Estimated by a model fitted to DFT

Formula  System  Theory  Activation energy for migration [eV]
ZrO2  interstitially diffusing Al, q = +1, monoclinic  surrogate HSE06  2.32